Within ML-r²SCAN, B3BiN3Sb (space group P3, trigonal) is found to have an average electron effective mass of 0.32 m0.

Within ML-r2SCAN+rVV10, Be4Cu6K3Sb3Se15Te (space group P1, triclinic) is found to have an average electron effective mass of 0.65 m0.

F5In4K (space group I4/m, tetragonal) was studied in ML-r2SCAN+rVV10, where its average electron effective mass equals 0.43 m0.

Ni2TiRe2TeO14 (space group P3) was studied in ML-r2SCAN+U, where its average electron effective mass equals 5.6 m0.

Within ML-r2SCAN+U+rVV10, bismuth oxyiodide (BiOI) (space group Pmmn, orthorhombic) is found to have an average electron effective mass of 0.31 m0.

O9Se2V2 (space group Fdd2, orthorhombic) was studied in ML-r²SCAN, where its average electron effective mass equals 6.0 m0.

Cd3BiAlO6 (space group P21/c) was studied in ML-r²SCAN, where its average electron effective mass equals 0.63 m0.

Within ML-r²SCAN, BaHf3MgO12SnTi (space group C2/c, monoclinic) is found to have an average electron effective mass of 7.1 m0.

Within ML-r²SCAN, La3GaTiS7 (space group P63) is found to have an average electron effective mass of 2.28 m0.

GaISe (space group I41/a, tetragonal) was studied in ML-HSE06 with spin-orbit coupling where it matters, over all directions, where its average electron effective mass equals 0.50 m0.

Na(H2SeO3)(HSeO3) (space group Pc) was studied in ML-r²SCAN, where its average electron effective mass equals 2.44 m0.

Within ML-r2SCAN+U, Ba3IrO15Ta4 (space group P-1, triclinic) is found to have an average electron effective mass of 8.9 m0.